crystal & method & barrier height Φ$_{Bn}$ [eV] \\
\hline
cobalt (0001)/barium fluoride (111) & ML-r²SCAN+rVV10 with HSE06 band edges & 3.29 \\
AgMg (110)/lithium tantalate (11$\bar{2}$0) & ML-r²SCAN+rVV10 with HSE06 band edges & 0.80 \\
barium (110)/Sr-terminated strontium hafnate (101) & ML-r²SCAN+rVV10 with HSE06 band edges & 1.21 \\
Co(0001) on SrO(001) (rock salt structure) & ML-r²SCAN+rVV10 with HSE06 band edges & 2.28 \\
rhodium (111)/scandium oxide (110) & ML-r²SCAN+rVV10 with HSE06 band edges & 2.66 \\
tantalum (110)/lithium tantalate (11$\bar{2}$0) & ML-r²SCAN+rVV10 with HSE06 band edges & 1.08 \\
CuPd (110)/SrO-terminated strontium titanate (001) & ML-r²SCAN+rVV10 with HSE06 band edges & 1.47 \\
palladium (001)/calcium oxide (001) & ML-r²SCAN+rVV10 with HSE06 band edges & 3.09 \\
Ag(001) on SrF2(110) (fluorite structure) & ML-r²SCAN+rVV10 with HSE06 band edges & 4.03 \\
Pt(111) on KCl(001) (rock salt structure) & ML-r²SCAN+rVV10 with HSE06 band edges & 3.73 \\
platinum (001)/Si-terminated lanthanum oxyorthosilicate (010) & ML-r²SCAN+rVV10 with HSE06 band edges & 3.15 \\
Ta(110) on CaWO4(112) (scheelite structure) & ML-r²SCAN+rVV10 with HSE06 band edges & 1.12 \\
titanium nitride (001)/potassium bromide (001) & ML-r²SCAN+rVV10 with HSE06 band edges & 1.36 \\
yttrium (0001)/yttrium oxide (110) & ML-r²SCAN+rVV10 with HSE06 band edges & 1.10 \\
ruthenium (0001)/Ca-terminated calcium titanate (010) & ML-r²SCAN+rVV10 with HSE06 band edges & 1.05 \\
ruthenium (0001)/zinc oxide (10$\bar{1}$0) & ML-r²SCAN+rVV10 with HSE06 band edges & 0.25 \\